Estimated by a model fitted to DFT

baddeleyite (zirconium dioxide), defect pair of a W-on-Zr substitution and a Ti-on-Zr substitution by estimated HSE06 (remark: shallow levels aren't counted) -> (-2/-1) level relative to the valence band maximum 4.93 eV
c-boron arsenide, defect pair of a Sr-on-B substitution and a Si-on-As substitution by ML-estimated HSE06 (remark: shallow levels aren't counted) -> (0/+1) level relative to the valence band maximum 0.19 eV
monoclinic HfO2 [P21/c], Nb on Hf's site next to Ta on Hf's site by estimated HSE06 (remark: shallow levels aren't counted) -> (0/+1) level relative to the valence band maximum 4.25 eV
ceria (cerium dioxide) [Fm-3m], defect pair of a Sn-on-Ce substitution and a Si-on-Ce substitution by ML-HSE06 (remark: shallow levels aren't counted) -> (+1/+2) level relative to the valence band maximum 0.59 eV
corundum (aluminum oxide), defect pair of a La-on-Al substitution and a Be-on-Al substitution by estimated HSE06 (remark: shallow levels aren't counted) -> (-1/0) level relative to the valence band maximum 1.74 eV
zinc-blende indium(III) phosphide [F-43m], defect pair of a Hf-on-In substitution and a F-on-P substitution by estimated HSE06 (remark: shallow levels aren't counted) -> (0/+1) level relative to the valence band maximum 1.29 eV
diamond cubic silicon, defect pair of interstitial Li and substitutional Se by surrogate HSE06 (remark: shallow levels aren't counted) -> (+1/+2) level relative to the valence band maximum 0.18 eV
wurtzite BeO [P63mc], Cl on O's site next to Re on Be's site by estimated HSE06 (remark: shallow levels aren't counted) -> (-1/0) level relative to the valence band maximum 7.7 eV
α-quartz silicon dioxide, defect pair of interstitial Li and a Ge-on-Si substitution by surrogate HSE06 (remark: shallow levels aren't counted) -> (-1/+1) level relative to the valence band maximum 5.45 eV
4H-SiC [P63mc], Mg on C's site next to interstitial Li by ML-estimated HSE06 (remark: shallow levels aren't counted) -> (+2/+3) level relative to the valence band maximum 0.08 eV
hexagonal La2O3 [P-3m1], Sr on La's site next to W on La's site by ML-estimated HSE06 (remark: shallow levels aren't counted) -> (-2/-1) level relative to the valence band maximum 4.62 eV
sphalerite zinc(II) selenide, defect pair of an In-on-Zn substitution and a C-on-Se substitution by ML-predicted HSE06 (remark: shallow levels aren't counted) -> (0/+1) level relative to the valence band maximum 0.15 eV
anatase TiO2 [I41/amd], Be on Ti's site next to interstitial Li by ML-HSE06 (remark: shallow levels aren't counted) -> (+1/+2) level relative to the valence band maximum 0.67 eV
2H-molybdenum disulphide, defect pair of a Nb-on-Mo substitution and a Mg-on-Mo substitution by ML-estimated HSE06 (remark: shallow levels aren't counted) -> (-4/-3) level relative to the valence band maximum 1.37 eV
wurtzite gallium(III) nitride [P63mc], defect pair of the N self-interstitial and a Hf-on-Ga substitution by ML-HSE06 (remark: shallow levels aren't counted) -> (+1/+2) level relative to the valence band maximum 0.93 eV
CuAu-I ordered InGaAs2, defect pair of a Ga vacancy defect and a Lu-on-In substitution, an ordered alloy by surrogate HSE06 (remark: shallow levels aren't counted) -> (-2/-1) level relative to the valence band maximum 0.36 eV